* orthorhombic CsHgB2IF12 (P21212): ML-HSE06 estimated E_g^dir 4.29 eV
* orthorhombic SrAl2Se6 (Cmc21): ML-r2SCAN+rVV10 estimated E_g^dir 2.05 eV
* Ac6H14MgTa8Se14 (P-1): ML-r2SCAN+rVV10 estimated E_g^dir 0.92 eV
* monoclinic Lu2SnO5 (C2/m): ML-r2SCAN estimated E_g^dir 3.34 eV
* monoclinic Ba3P3N7 (C2/m): ML-r2SCAN estimated E_g^dir 3.28 eV
* trigonal Nd2HfO4F2 (P-3m1): ML-r2SCAN+rVV10 (remark: 4f levels left out) estimated E_g^dir 4.80 eV
* orthorhombic Ba2Ti2Sn3Ge3F26 (Imm2): ML-HSE06 estimated E_g^dir 4.26 eV
* Y2MnNbO6 (P21/c): ML-r2SCAN+U estimated E_g^dir 1.07 eV
* monoclinic BaCoTe2O8 (C2/m): ML-r2SCAN+U estimated E_g^dir 1.83 eV
* Ca6Se5 (C2/m): ML-HSE06 estimated E_g^dir 1.04 eV
* tetragonal CuCd2GaS4 (I-42m): ML-HSE06 estimated E_g^dir 1.87 eV
* orthorhombic C7H6NLiF3S2 (P212121): ML-r2SCAN+rVV10 estimated E_g^dir 3.11 eV
* orthorhombic K7La7Al2Pb7S31 (Pmm2): ML-r2SCAN+rVV10 estimated E_g^dir 1.27 eV
* triclinic C38H22Br2V2S6Zn (P-1): ML-HSE06 estimated E_g^dir 1.92 eV
* B8As3P3S8 (P-3m1): ML-HSE06 estimated E_g^dir 2.16 eV
* BaSr3Mn4O12 (P-3m1): ML-r2SCAN+U+rVV10 estimated E_g^dir 1.95 eV